# Properties predicted by machine learning (not first-principles results)

[ML-r²SCAN and r²SCAN+rVV10] NaInS₂ (space group Pna2₁): total (electronic + ionic) dielectric constant = 6.8
[ML-r²SCAN and r²SCAN+rVV10] HgInGaSnP₄ (space group I-4): total (electronic + ionic) dielectric constant = 15.1